ML estimates for materials that may not exist (not calculations):

Task: estimate the ML-r2SCAN result for Mo3Fe4B7 [Cmcm].
Answer: spin polarization P of the electric current -4 %

Task: estimate the ML-r2SCAN result for Ir4Zn3Ga [Im-3m].
Answer: spin polarization P of the electric current 6 %

Task: estimate the ML-r2SCAN result for Sr6AlIr2O12 [C2/m].
Answer: spin polarization P of the electric current -100 %

Task: estimate the ML-r2SCAN result for Cs2La2Cr2H12PdRh [P1].
Answer: spin polarization P of the electric current -19 %

Q: What does ML-r2SCAN give for Ru8Pt3 [C2/m]?
A: The spin polarization P of the electric current is -2 %.

Task: estimate the ML-r2SCAN result for CrUAsP2 [C2/m].
Answer: spin polarization P of the electric current -33 %

Q: What does ML-r2SCAN give for Mo2NiPd6 [Fmmm]?
A: The spin polarization P of the electric current is 3 %.

Q: What does ML-r2SCAN give for GeCo4In [F-43m]?
A: The spin polarization P of the electric current is 45 %.

Q: What does ML-r2SCAN give for MnRh3S4 [P-43m]?
A: The spin polarization P of the electric current is 20 %.

Q: What does ML-r2SCAN give for Sr2Ti6CrSn4Ir7 [R3m]?
A: The spin polarization P of the electric current is -3 %.

Task: estimate the ML-r2SCAN result for Ta4FeIr [I422].
Answer: spin polarization P of the electric current 4 %

Q: What does ML-r2SCAN give for Cu2Co9Sc [P4/mmm]?
A: The spin polarization P of the electric current is 60 %.

Task: estimate the ML-r2SCAN result for Te5Cu6Al [Immm].
Answer: spin polarization P of the electric current 4 %

Task: estimate the ML-r2SCAN result for Pd2NiGa [I4/mmm].
Answer: spin polarization P of the electric current 44 %

Task: estimate the ML-r2SCAN result for ThIr2Si [Cmcm].
Answer: spin polarization P of the electric current 9 %

Task: estimate the ML-r2SCAN result for Zr4Co3 [R-3].
Answer: spin polarization P of the electric current 14 %

Q: What does ML-r2SCAN give for WVNi14 [P4/mmm]?
A: The spin polarization P of the electric current is 13 %.

Q: What does ML-r2SCAN give for Eu2Au6Co3 [R-3c]?
A: The spin polarization P of the electric current is 4 %.

Task: estimate the ML-r2SCAN result for Ce6Mg23Ge [Fm-3m].
Answer: spin polarization P of the electric current -9 %

Q: What does ML-r2SCAN give for MnNi2Cu9 [P4/mmm]?
A: The spin polarization P of the electric current is 37 %.

Task: estimate the ML-r2SCAN result for Ag2CrCo3Si2 [Pn-3m].
Answer: spin polarization P of the electric current 54 %

Task: estimate the ML-r2SCAN result for SmZr9Co4Ge8Mo3 [I4/mmm] (remark: 4f moments left out).
Answer: spin polarization P of the electric current 9 %

Q: What does ML-r2SCAN give for Sr12Y5Sc3Ni6Ag9 [Pmc2_1]?
A: The spin polarization P of the electric current is -5 %.

Task: estimate the ML-r2SCAN result for Au4Ni3 [R-3].
Answer: spin polarization P of the electric current 56 %